Properties predicted by machine learning for known or invented materials

Calculations on the (001) surface of Ag$_{2}$Sc$_{2}$O$_{9}$As$_{2}$ in P-1 (from the bulk band edges) with ML-HSE06 hybrid DFT yield a VBM depth below vacuum of 7.18 eV.

Calculations on the (010) surface of ScBO4·H2O in P-1 (from the bulk band edges) with ML-r2SCAN meta-GGA yield a VBM depth below vacuum of 6.95 eV.

Calculations on the (0001) surface of InLi$_{2}$RbBr$_{6}$ in R-3 (from the bulk band edges) with ML-HSE06 hybrid DFT yield a VBM depth below vacuum of 6.33 eV.

With ML-r2SCAN meta-GGA, we obtain for the (021) surface of Hg4P2Se3 in P2221 (from the bulk band edges) a VBM depth below vacuum of 5.54 eV.

With ML-r²SCAN+U, we obtain for the (001) surface of Hf$_{2}$YCsO$_{6}$ in P2/m (from the bulk band edges) a VBM depth below vacuum of 3.91 eV.

With ML-r²SCAN+U, we obtain for the (010) surface of YWO4 in C2/c (from the bulk band edges) a VBM depth below vacuum of 5.44 eV.

Calculations on the (11-2) surface of TiSrF$_{5}$ in C2/c (from the bulk band edges) with ML-r²SCAN+U yield a VBM depth below vacuum of 5.15 eV.

With ML-HSE06 hybrid DFT, we obtain for the (01-1) surface of OsSrF$_{6}$ in P-1 (from the bulk band edges) a VBM depth below vacuum of 7.88 eV.

Calculations on the (10-14) surface of Zr$_{2}$HfO$_{6}$ in R-3m (from the bulk band edges) with ML-HSE06 hybrid DFT yield a VBM depth below vacuum of 7.44 eV.

Calculations on the (0001) surface of BaGeIrO$_{6}$ in P312 (from the bulk band edges) with ML-r2SCAN meta-GGA yield a VBM depth below vacuum of 3.15 eV.

With ML-HSE06 hybrid DFT, we obtain for the (10-10) surface of PtNa$_{2}$Cl$_{6}$ in R-3 (from the bulk band edges) a VBM depth below vacuum of 8.07 eV.

Calculations on the (102) surface of Cs2GaAlTe4 in I-42m (from the bulk band edges) with ML-r2SCAN meta-GGA yield a VBM depth below vacuum of 4.63 eV.

Calculations on the Cs4 O3 Zn1(0 0 1) surface in P21/c, no. 14 (from the bulk band edges) with ML-HSE06 hybrid DFT yield a VBM depth below vacuum of 2.31 eV.

Calculations on the (001) surface of NaTlSe in Pnma (from the bulk band edges) with ML-HSE06 hybrid DFT yield a VBM depth below vacuum of 4.12 eV.

With ML-HSE06 hybrid DFT, we obtain for the (0001) surface of CuSbTeSe in P3m1 (from the bulk band edges) a VBM depth below vacuum of 4.96 eV.

With ML-r²SCAN+rVV10, we obtain for the (11-20) surface of ScYBa$_{3}$Se$_{6}$ in R-3c (from the bulk band edges) a VBM depth below vacuum of 3.98 eV.

Calculations on the (001) surface of YAgS2 in Pnma (from the bulk band edges) with ML-r2SCAN meta-GGA yield a VBM depth below vacuum of 6.16 eV.

Calculations on the (11-21) surface of C$_{11}$H$_{12}$N$_{4}$ in P3$_{1}$ (from the bulk band edges) with ML-HSE06 hybrid DFT yield a VBM depth below vacuum of 6.14 eV.

With ML-HSE06 hybrid DFT, we obtain for the (100) surface of La$_{2}$Si$_{2}$O$_{7}$ in Pnma (from the bulk band edges) a VBM depth below vacuum of 7.51 eV.

With ML-r2SCAN meta-GGA, we obtain for the (11-1) surface of PtN$_{2}$Se$_{2}$ in C2/m (from the bulk band edges) a VBM depth below vacuum of 5.71 eV.

Calculations on the (001) surface of MgCu$_{2}$SiSe$_{4}$ in I-42m (from the bulk band edges) with ML-r2SCAN meta-GGA yield a VBM depth below vacuum of 4.87 eV.

Calculations on the (100) surface of WPtTl$_{2}$O$_{8}$ in Cmmm (from the bulk band edges) with ML-HSE06 hybrid DFT yield a VBM depth below vacuum of 7.50 eV.

Calculations on the (010) surface of V$_{2}$SrO$_{6}$ in C2/m (from the bulk band edges) with ML-r2SCAN meta-GGA yield a VBM depth below vacuum of 7.17 eV.

With ML-HSE06 hybrid DFT, we obtain for the (0001) surface of YCaIO$_{6}$ in P-31c (from the bulk band edges) a VBM depth below vacuum of 6.98 eV.